compound  space group  functional  K [GPa]
Ca2RuOsO6  P21/m  ML-DFT (r2SCAN)  190